ML estimates for real and hypothetical materials:

ML-r2SCAN and r2SCAN+rVV10 predicts that K6Zr3Si2Se11 in C2/m has a high-frequency dielectric constant of 6.31.